Surrogate-model predictions

Q: What does surrogate r²SCAN+rVV10 give for Cmcm ZrSi(001) on P2/c YTaO4(010) (remark: this method failed a lab check: work of separation)?
A: The interfacial work of separation is 1.38 J/m².

Task: estimate the surrogate r²SCAN+rVV10 result for monoclinic NbSe₃(001) deposited on cubic Ta₃Al₂C(110).
Answer: interfacial work of separation 2.29 J/m²

Q: What does surrogate r²SCAN+rVV10 give for F-43m LiAlGe(110) on P41212 SiO2(100)?
A: The interfacial work of separation is 2.19 J/m².

Q: What does surrogate r²SCAN+rVV10 give for hexagonal Mg(10-11) deposited on C49 ZrSi₂(001)?
A: The interfacial work of separation is 1.97 J/m².

Q: What does surrogate r²SCAN+rVV10 give for orthorhombic Hf₃AlN(010) deposited on fluorite ThO₂(110) (remark: this method failed a lab check: work of separation)?
A: The interfacial work of separation is 1.68 J/m².

Task: estimate the surrogate r²SCAN+rVV10 result for hexagonal Ti₂GaC(0001) deposited on monoclinic Nb₆C₅(11-1).
Answer: interfacial work of separation 4.04 J/m²

Task: estimate the surrogate r²SCAN+rVV10 result for P-6m2 ZrTe(11-20) on Fm-3m Al(110).
Answer: interfacial work of separation 1.32 J/m²

Task: estimate the surrogate r²SCAN+rVV10 result for hexagonal ZrNi₃(0001) deposited on tetragonal FePd(101).
Answer: interfacial work of separation 4 J/m²

Task: estimate the surrogate r²SCAN+rVV10 result for hexagonal Tc(10-11) deposited on tetragonal MoO₂(101).
Answer: interfacial work of separation 3.36 J/m²

Task: estimate the surrogate r²SCAN+rVV10 result for tetragonal PbTiO₃(100) deposited on orthorhombic Ag₅SbS₄(010).
Answer: interfacial work of separation 0.62 J/m²

Q: What does surrogate r²SCAN+rVV10 give for body-centered tetragonal In(101) deposited on hexagonal PdTe(10-10)?
A: The interfacial work of separation is 1.1 J/m².

Q: What does surrogate r²SCAN+rVV10 give for AgMg(110) on ZrSi2(001) (C49 structure) (remark: this method has passed no lab check, and failed one on pairs that react)?
A: The interfacial work of separation is 1.85 J/m².

Task: estimate the surrogate r²SCAN+rVV10 result for P-62m Pd2Si(10-10) on Pm-3m RbCaF3(110) (remark: this method failed a lab check: work of separation).
Answer: interfacial work of separation 0.74 J/m²

Q: What does surrogate r²SCAN+rVV10 give for Fm-3m Au(111) on R-3m Bi(01-12)?
A: The interfacial work of separation is 1.37 J/m².

Q: What does surrogate r²SCAN+rVV10 give for Sc(0001) on C(001) (diamond structure) (remark: this method failed its lab check)?
A: The interfacial work of separation is 4.77 J/m².

Task: estimate the surrogate r²SCAN+rVV10 result for cubic ScPd₃(100) deposited on rock-salt LiF(100) (remark: this method failed a lab check: work of separation).
Answer: interfacial work of separation 0.9 J/m²

Task: estimate the surrogate r²SCAN+rVV10 result for In(101) bonded to rutile-type ZnF₂(110) (remark: this method failed a lab check: a work of adhesion's change between two substrates).
Answer: interfacial work of separation 0.52 J/m²

Q: What does surrogate r²SCAN+rVV10 give for C2/m Ni3Sn4(001) on P4/nmm ThOS(001) (remark: this method failed a lab check: work of separation)?
A: The interfacial work of separation is 0.89 J/m².

Q: What does surrogate r²SCAN+rVV10 give for hexagonal TiB₂(0001) deposited on trigonal MgCl₂(0001) (remark: this method failed a lab check: work of separation)?
A: The interfacial work of separation is 0.35 J/m².

Q: What does surrogate r²SCAN+rVV10 give for rock-salt ThP(100) deposited on orthorhombic PbZrO₃(100) (remark: this method failed a lab check: work of separation)?
A: The interfacial work of separation is 1.16 J/m².

Q: What does surrogate r²SCAN+rVV10 give for rock-salt TbAs(100) deposited on orthorhombic Ru₄Si₃(001)?
A: The interfacial work of separation is 2.13 J/m².

Q: What does surrogate r²SCAN+rVV10 give for P-3m1 Ta2C(0001) on Pmmn RuB2(100)?
A: The interfacial work of separation is 5.25 J/m².

Task: estimate the surrogate r²SCAN+rVV10 result for orthorhombic CoGe₂(111) deposited on α-Ga(100).
Answer: interfacial work of separation 1.66 J/m²

Task: estimate the surrogate r²SCAN+rVV10 result for orthorhombic Ru₂Si(001) deposited on rock-salt HoS(100).
Answer: interfacial work of separation 2.37 J/m²